crystal, symmetry, case, functional, enthalpy of dissolution of the solute from its elemental form [eV]
tin, I4_1/amd, isolated Fe impurity, ML-DFT-r2SCAN, 1.41